Compound  Symmetry  System  Theory  Remark  Result
amorphous Si<sub>0.58</sub>Al<sub>0.42</sub>O<sub>1.3</sub>N<sub>0.33</sub>  -  -  ML-r2SCAN  a learned potential made the glass  estimated band gap including tail states 3.77 eV
crystalline Ta<sub>3</sub>SrN<sub>4</sub> in contact with zirconia, with 4.5 O/nm² at the interface  -  -  ML-r2SCAN  a learned potential made the glass  rigid work of separation 4.20 J/m²
Al<sub>0.8125</sub>Ga<sub>0.1875</sub>As/Al<sub>0.125</sub>Ga<sub>0.875</sub>As<sub>0.1875</sub>P<sub>0.8125</sub> heterojunction, coherently strained to (001)-oriented InAs<sub>0.0625</sub>P<sub>0.9375</sub>  -  -  ML-HSE06 + SOC  this method failed a lab check  VBO (Al<sub>0.8125</sub>Ga<sub>0.1875</sub>As relative to Al<sub>0.125</sub>Ga<sub>0.875</sub>As<sub>0.1875</sub>P<sub>0.8125</sub>) -0.23 eV
Ca<sub>11</sub>Zn<sub>24</sub>Ga<sub>3</sub>Cu<sub>3</sub>  P4mm, no. 99  -  ML-r2SCAN  -  estimated E<sub>g</sub> 0.00 eV
La<sub>2</sub>IrPd  P2<sub>1</sub>/m, no. 11  -  ML-r2SCAN  -  bulk modulus 80 GPa
ScZn  Fm-3m, no. 225  -  ML-r2SCAN  -  ρ(300 K) 23.2 micro-ohm cm
amorphous Hf56W28Y16 oxide  -  -  ML-r2SCAN+rVV10  a learned potential made the glass  per-atom formation energy -3.24 eV per atom
RbNa<sub>2</sub>ZnH<sub>5</sub>  I4/mcm, no. 140  -  ML-HSE06  -  estimated E<sub>g</sub> 4.31 eV
Pr<sub>2</sub>V<sub>5</sub>Te<sub>5</sub>As  Cmcm, no. 63  -  ML-HSE06  4f levels left out  estimated E<sub>g</sub> 0.29 eV
BiGaMoO<sub>6</sub>  P-31c, no. 163  -  ML-r2SCAN  -  electron band mass 0.66 m_0
LaMoO4Cl  Pc  -  ML-r2SCAN  -  electron band mass 3.3 m_0
K<sub>8</sub>SnSb<sub>4</sub>  Fd-3m, no. 227  -  ML-r2SCAN and r2SCAN+rVV10  -  optical dielectric constant 5.89
NiRhBe6  Fm-3m  (110) surface  ML-r2SCAN  -  surface energy per unit area 2.30 J/m²
Sc<sub>3</sub>InN<sub>4</sub>  Cmmm, no. 65  -  ML-r2SCAN  -  estimated E<sub>g</sub> 1.05 eV
CuZn(110) coating on tungsten trioxide (−101) (monoclinic tungsten trioxide type)  -  -  ML-r2SCAN+rVV10  this method failed a lab check  interfacial cleavage energy 0.63 J/m²
InP/In0.4375Al0.5625As0.5P0.5 on AlAs0.625Sb0.375(001)  -  -  ML-HSE06 + SOC  this method failed a lab check  CBO (In<sub>0.4375</sub>Al<sub>0.5625</sub>As<sub>0.5</sub>P<sub>0.5</sub> relative to InP) 0.44 eV
LiCaB<sub>3</sub>As  C2/m, no. 12  -  ML-r2SCAN+rVV10  -  E<sub>f</sub> -0.52 eV per atom
Ir4Hg2Al3  I4/mmm  -  ML-r2SCAN  -  shear modulus G 48.3 GPa
VPt on SiGe(110)  -  -  ML-r2SCAN  -  γ<sub>int</sub> 0.35 J/m²
Rb<sub>2</sub>BeGe<sub>4</sub>P<sub>4</sub>  P4mm, no. 99  -  ML-r2SCAN+rVV10  -  hole effective mass 0.64 m_0
CaGa<sub>2</sub>O<sub>4</sub>  Fd-3m, no. 227  (100) slab  an ML model of the study of adsorption in HSE06 (starting from r2SCAN's structures)  -  energy of adsorption of NH<sub>3</sub> from the Heyd–Scuseria–Ernzerhof (HSE06) functional -1.00 eV
ZnAuF3  Pmma  -  ML-r2SCAN  -  hole effective mass 1.31 m_0
Pca21 HfO2(110) on C2/m AlWO4(20-1)  -  -  ML-r2SCAN+rVV10 with HSE06 band edges  -  VBO (HfO<sub>2</sub> relative to AlWO<sub>4</sub>) -0.75 eV
amorphous Dy0.8Sn0.2O1.6 on 4H-SiC  -  -  ML-r2SCAN with hybrid band edges  a learned potential made the glass; this method failed a lab check; 4f levels left out  conduction band discontinuity (Dy<sub>0.8</sub>Sn<sub>0.2</sub>O<sub>1.6</sub> relative to 4H-SiC) -0.53 eV
monolayer antimonene on Cr(110)  -  -  ML-r2SCAN+rVV10  -  unrelaxed W<sub>sep</sub> 1.81 J/m²
Mg2Mn3O8  R-3m  -  ML-r2SCAN+U  -  E<sub>f</sub> -2.23 eV per atom
H<sub>25</sub>C<sub>18</sub>I<sub>5</sub>N<sub>12</sub>O<sub>5</sub>  P2<sub>1</sub>/c, no. 14  -  ML-HSE06  -  optical dielectric constant 3.15
amorphous Ga<sub>13</sub>Si<sub>18</sub>Te<sub>42</sub>Se<sub>27</sub> (at.%)  -  -  ML-r2SCAN+D3  a learned potential made the glass  ΔE<sub>form</sub> -0.20 eV per atom
F-43m ZnTe(110) on P4/mmm MnPt(110)  -  -  ML-r2SCAN+rVV10  this method failed a lab check  work of separation (WoS) 1.67 J/m²
Zn in Ni at 750 K  -  -  ML-r2SCAN  -  intergranular segregation free energy -0.17 eV
Au3Si2OsB3  Amm2  (001) surface  ML-r2SCAN  -  surface energy per unit area 1.02 J/m²
CaPd<sub>3</sub>P  P4/nmm, no. 129  -  ML-r2SCAN  -  E<sub>f</sub> -0.84 eV per atom